Machine-learning estimates, not calculations

## ZnTe (110) [F-43m] with a Sb (0001) [R-3m] overlayer
ML-estimated r2SCAN+rVV10 results
remark: this method failed a lab check: work of separation
work of separation: 0.2 J/m^2

## Nb5Si3 (101) [I4/mcm] with a Ta6S (001) [C2/c] overlayer
ML-estimated r2SCAN+rVV10 results
work of separation: 4.76 J/m^2

## Ba3P4 (100) [Fdd2] with a CuAu (101) [P4/mmm] overlayer
ML-estimated r2SCAN+rVV10 results
remark: this method failed a lab check: work of separation
work of separation: 1.41 J/m^2

## In2Ge2O7 (010) [C2/m] with an Os (0001) [P63/mmc] overlayer
ML-estimated r2SCAN+rVV10 results
remark: this method failed a lab check: work of separation
work of separation: 1.83 J/m^2

## SrZrO3 (001) [Pnma] with an Y2C3 (110) [I-43d] overlayer
ML-estimated r2SCAN+rVV10 results
remark: this method failed a lab check: work of separation
work of separation: 1.83 J/m^2

## I4/m Ti5Se4(110) on R-3m CuCrO2(1-102)
ML-estimated r2SCAN+rVV10 results
remark: this method failed a lab check: work of separation
work of separation: 0.93 J/m^2

## interface between Al (001) and Co2Si-structured Ni2Si (100)
ML-estimated r2SCAN+rVV10 results
remark: this method has passed no lab check, and failed one on pairs that react
work of separation: 3.1 J/m^2

## Im-3m Ta(100) on P4/nmm BaZrN2(001)
ML-estimated r2SCAN+rVV10 results
remark: this method failed a lab check: work of separation
work of separation: 1.5 J/m^2

## interface between Pt (001) and fluorite-structured CaF2 (111)
ML-estimated r2SCAN+rVV10 results
remark: this method failed a lab check: a work of adhesion's change between two substrates
work of separation: 0.47 J/m^2

## Pm-3m Ti3AlC(100) on Pm-3m SmRh(100)
ML-estimated r2SCAN+rVV10 results
work of separation: 4.16 J/m^2

## CdF2 (110) [Fm-3m] with an AgCuS (010) [Cmcm] overlayer
ML-estimated r2SCAN+rVV10 results
work of separation: 0.63 J/m^2

## SrPd5 (10-10) [P6/mmm] with an InTe (100) [Fm-3m] overlayer
ML-estimated r2SCAN+rVV10 results
work of separation: 2.17 J/m^2